At the ML-HSE level, amorphous SiScON (29.6 at.% Si, 6.9 at.% Sc, 51.4 at.% O and 12.1 at.% N) (remark: a learned potential made the glass) shows an estimated E_gap (incl. tail states) of 4.58 eV.

According to ML-HSE, amorphous SiLaTaON (26.4 at.% Si, 5.6 at.% La, 2.8 at.% Ta, 59.4 at.% O and 5.9 at.% N) (remark: a learned potential made the glass) has an estimated E_gap (incl. tail states) of 4.71 eV.

At the ML-HSE level, amorphous Y39Si38Ta23 oxide (remark: a learned potential made the glass) shows an estimated E_gap (incl. tail states) of 5.22 eV.

At the ML-r2SCAN+D3 level, amorphous Ge-Se-S-As (32 at.% Se, 26 at.% S and 8 at.% As, balance Ge) (remark: a learned potential made the glass) shows an estimated band gap E_g excluding band-tail states of 1.73 eV.

At the ML-HSE level, amorphous tantalum silicon magnesium oxide (Ta0.43Si0.39Mg0.18O2.035) (remark: a learned potential made the glass) shows an estimated E_gap (incl. tail states) of 4.95 eV.

At the ML-HSE level, amorphous silicon magnesium aluminum lanthanum oxide (Si0.69Mg0.19Al0.06La0.06O1.75) (remark: a learned potential made the glass) shows an estimated E_gap (incl. tail states) of 5.62 eV.

At the ML-HSE level, amorphous SiScON (33.3 at.% Si, 1 at.% Sc, 60.4 at.% O and 5.2 at.% N) (remark: a learned potential made the glass) shows an estimated E_gap (incl. tail states) of 5.22 eV.

At the ML-r²SCAN level, amorphous AlScON (32 at.% Al, 9 at.% Sc, 53.6 at.% O and 5.3 at.% N) (remark: a learned potential made the glass) shows an estimated E_gap (incl. tail states) of 3.55 eV.

According to ML-HSE, amorphous Po-Sb-Se (25 at.% Sb and 7 at.% Se, balance Po) (remark: a learned potential made the glass) has an estimated band gap E_g excluding band-tail states of 1.21 eV.

At the ML-r2SCAN+D3 level, amorphous Se-Si-Ge (22 at.% Si and 7 at.% Ge, balance Se) (remark: a learned potential made the glass) shows an estimated band gap E_g excluding band-tail states of 2.06 eV.

According to ML-r2SCAN+D3, amorphous As18Si23Ge17S42 (remark: a learned potential made the glass) has an estimated band gap E_g excluding band-tail states of 1.84 eV.

At the ML-r2SCAN+D3 level, amorphous As35Si8Te35S22 (remark: a learned potential made the glass) shows an estimated band gap E_g excluding band-tail states of 1.34 eV.

According to ML-r2SCAN+D3, amorphous Si19Ge9Te72 (remark: a learned potential made the glass) has an estimated band gap E_g excluding band-tail states of 1.13 eV.

According to ML-r²SCAN, amorphous As72Al28 oxynitride with 20% N (remark: a learned potential made the glass) has an estimated E_gap (incl. tail states) of 2.81 eV.

At the ML-r²SCAN level, amorphous SiLaON (29.3 at.% Si, 7.8 at.% La, 48.5 at.% O and 14.5 at.% N) (remark: a learned potential made the glass) shows an estimated E_gap (incl. tail states) of 3.49 eV.

At the ML-r²SCAN level, amorphous SiAlON (26.2 at.% Si, 12.3 at.% Al, 43.1 at.% O and 18.5 at.% N) (remark: a learned potential made the glass) shows an estimated E_gap (incl. tail states) of 3.75 eV.